Predictions of a model fitted to DFT for real and hypothetical materials (not first-principles results).

monoclinic Mg3P2O8 (011)/cubic MgSe2 (100) junction by ML-r²SCAN+rVV10 with HSE06 band edges => band offset VBM(film) − VBM(substrate) -3.31 eV
Cs3Ge8Bi (space group No. 44) by ML-r2SCAN => modulus of elasticity in shear 8.2 GPa
non-crystalline Al0.47Si0.36Y0.17O1.68 by ML-HSE06 (remark: a learned potential made the glass) => predicted gap with tail states 5.61 eV
non-crystalline Se79Zr21 by ML-r2SCAN (remark: a learned potential made the glass) => static relative permittivity εr 14.5
Zr5Si3/AlGaAs2 (001) metal-semiconductor junction by ML-r2SCAN => interface energy E_int 0.22 J m-2
Au6Ru3PdCa4 (space group No. 12) by ML-r2SCAN => modulus of elasticity in shear 35.4 GPa
Al10Ru2Th (space group No. 63) by ML-r2SCAN => predicted electronic band gap 0.00 eV
Ti3AlN5 (space group No. 63) by ML-r2SCAN => B0 256 GPa
Y5Sb4Se (space group No. 71), (001) surface plane by ML-LDA => E_surf 0.81 J m-2
V4Ca6SrO17 (space group No. 166) by ML-r2SCAN (remark: without LO-TO splitting) => highest phonon wavenumber at q = 0 (without LO–TO splitting) 934 1/cm
crystalline HfN on amorphous HfO2 by ML-r2SCAN (remark: a learned potential made the glass) => ideal work of separation with unrelaxed surfaces 2.78 J m-2
CsAuS3 (space group C2/c), interstitial Au, in the growth that favours it most by ML-r²SCAN+rVV10 with HSE06 band edges (remark: further charges may be stable) => defect formation enthalpy with the Fermi energy at midgap 1.37 eV
HfAl3/AlP (110) metal-semiconductor junction by ML-r²SCAN with HSE06 band edges (remark: this method failed a lab check) => n-type SBH 0.59 eV
RuAl (110)/1L SnS junction by ML-r²SCAN+rVV10 => work of separation without relaxation 2.47 J m-2
non-crystalline Zn0.68Bi0.28Ta0.04O1.2 by ML-r²SCAN+rVV10 (remark: a learned potential made the glass) => dens. 6.99 g/cm3
In0.625Ga0.375As0.1875P0.8125/AlAs0.125Sb0.875 on GaSb(001) by ML-HSE06 + spin-orbit coupling (remark: this method failed a lab check) => band offset CBM(second layer) − CBM(first layer) 1.00 eV